Rough figures, taken from calculations and perturbed at random.

For the free energy of solute segregation to grain boundaries of Ir with Ge in solid solution (600 K), approximate r²SCAN yields -0.72 eV.
In the case of a defect pair of hydrogen at an interstitial site and a magnesium-for-hafnium substitution in hafnium zirconate (Pc, an ordered alloy), the (-1/-3) defect level above the top of the valence band from approximate r²SCAN is 3.6 eV.
In the case of Br_i at the Ge/Si0.25Ge0.75(001) heterointerface (0.79×10¹⁴ per cm²) (remark: the alloy is an ordered stand-in), the segregation energy from bulk Ge from approximate r²SCAN is about -0.1 eV.
Based on approximate r2SCAN with HSE06 band edges, the hole Schottky barrier for HfC on Ga2AsP(001) (remark: this method failed a lab check: a barrier's change between two contacts on one III–V crystal; this method failed a lab check: a barrier's change between two nitrides or other such compounds on Si or Ge) is estimated at about 1.37 eV.
Entry for F on O's site next to Y on Hf's site in HfO2 (Pca21): approximate r²SCAN minimum computed energy of the pair at 4.02 Å relative to the pair at its shortest separation (total charge 0) = about 0.09 eV.
For reference, the approximate r²SCAN E_mig within the (0 0 1) plane for interstitial arsenic (As_i) diffusion in bulk 2H-moly disulfide (P63/mmc, q = +1, unpaired electrons: 2) (remark: r2SCAN's barrier changed by -0.21 eV from the smaller supercell to the larger, so it may not be converged in the cell's size; If the spin changes on the way, to 0 unpaired electrons, the barrier in r2SCAN could be as low as 0.26 eV; If the spin changes on the way, to 0 unpaired electrons, the barrier in HSE06 could be as low as 0.18 eV) is 0.41 eV.
The barrier height for electrons going from WSe2 to Mo0.25W0.75Te2 obtained with approximate r2SCAN+rVV10 with HSE06 band edges for Mo0.25W0.75Te2/WSe2 bilayer is 0.0 eV.
As for F on O's site next to a vacancy of Y in cubic Y2O3 (Ia-3), the pair binding energy (neutral defects, energy cost of separating the pair) with approximate HSE comes out at 4.09 eV.
Turning to V_O-mediated C_O diffusion in zinc monoxide (q = 0), the approximate r²SCAN highest transition state energy for dopant hopping amounts to 0.6 eV.
